Estimates for ideal, clean interfaces

According to ML-r2SCAN+rVV10, tetragonal WB(001)/cubic YAg(100) has a W$_{sep}$ of 3.69 J/m².
According to ML-r2SCAN+rVV10, cubic Ca(111)/monoclinic MgGeO$_{3}$(11$\bar{1}$) (remark: this method failed a lab check: work of separation) has a W$_{sep}$ of 2.36 J/m².